Estimates, from a fitted model

# ML-estimated Debye temperature Θ_D [kelvin]
Ni$_8$Nb = 428
CeMnAl$_3$ (P6$_3$/mmc, #194) = 374
Ag$_2$BTi$_3$ = 358
CaCo4Pd = 354
LaCu0.384Ag0.016Te2 = 214
In$_3$Li$_2$C = 259
CuPrAs = 306
Ti$_3$As = 330
Ni2Os2O7 = 469
CTe (Fm-3m) = 248
ZrNiPdPt = 349
YAs2C2 = 280
MgSn = 224
Fe$_5$Sr$_4$ = 199
Cd$_3$PSb$_2$B = 196
Ni$_2$B$_{1.5}$Al$_{0.5}$ = 555
Al15Si2Ir5 = 418
LaBiS$_{0.6}$Te$_{0.4}$SeO = 201
As$_{0.4}$P$_{0.6}$ = 266
Pr$_2$GeTeO$_4$ = 321
Ga$_{15}$Rh$_8$Sc$_4$ = 351
Pd$_2$MgCa$_2$ = 262
IrMgSi$_3$ = 358
TaGeS$_2$ = 274